Estimates for ideal, clean interfaces

P2$_{1}$3 CoSi(110)/Fm$\bar{3}$m Rh$_{2}$P(110) by surrogate r2SCAN+rVV10 -> work of separation 3.03 J m-2
Fd-3m Si(100) on R-3m NaRhO2(10-14) by surrogate r2SCAN+rVV10 -> work of separation 2.28 J m-2
Ir(001)/MgTiO$_{3}$(0001) interface by surrogate r2SCAN+rVV10 (remark: this method failed a lab check: a work of adhesion's change between two substrates) -> work of separation 1.03 J m-2
Fm$\bar{3}$m YB$_{12}$(100)/P$\bar{3}$m1 AgScSe$_{2}$(10$\bar{1}$4) by surrogate r2SCAN+rVV10 (remark: this method failed a lab check: work of separation) -> work of separation 1.13 J m-2
Ag(001)/Ta$_{2}$O$_{5}$(100) interface by surrogate r2SCAN+rVV10 (remark: this method failed a lab check: a work of adhesion's change between two substrates) -> work of separation 0.74 J m-2
P63/mmc Ta3AlC2(0001) on Pmmn TaNi3(010) by surrogate r2SCAN+rVV10 -> work of separation 5.43 J m-2
P63/mmc V2AlC(0001) on Fm-3m NdSe(100) by surrogate r2SCAN+rVV10 -> work of separation 2.38 J m-2
Fm$\bar{3}$m Co$_{2}$FeAl(110)/Pm$\bar{3}$m SrTiO$_{3}$(100) by surrogate r2SCAN+rVV10 (remark: this method failed a lab check: work of separation) -> work of separation 1.47 J m-2
P6$_{3}$/mmc Os(0001)/I4$_{1}$md TaAs(103) by surrogate r2SCAN+rVV10 -> work of separation 3.36 J m-2
R-3c Ti2O3(11-20) on Cmcm BaPd(010) by surrogate r2SCAN+rVV10 -> work of separation 0.91 J m-2
P6$_{3}$22 Ni$_{3}$N(11$\bar{2}$1)/P4$_{2}$/mnm MoO$_{2}$(100) by surrogate r2SCAN+rVV10 -> work of separation 1.53 J m-2
Pmn2$_{1}$ WTe$_{2}$(001)/Fm$\bar{3}$m Ag(110) by surrogate r2SCAN+rVV10 -> work of separation 0.87 J m-2
Pmmn Cu$_{3}$Al(100)/P4$_{1}$2$_{1}$2 TeO$_{2}$(110) by surrogate r2SCAN+rVV10 (remark: this method failed a lab check: work of separation) -> work of separation 0.81 J m-2
Fddd TiSi2(111) on Fm-3m Pd(110) by surrogate r2SCAN+rVV10 -> work of separation 4.63 J m-2
R$\bar{3}$m Y$_{2}$C(0001)/I4/mmm PbF$_{4}$(001) by surrogate r2SCAN+rVV10 (remark: this method failed a lab check: work of separation) -> work of separation 9.39 J m-2
AgMg(110)/α-silicon nitride-structured Si$_{3}$N$_{4}$(10$\bar{1}$0) interface by surrogate r2SCAN+rVV10 (remark: this method failed its lab check) -> work of separation 2.22 J m-2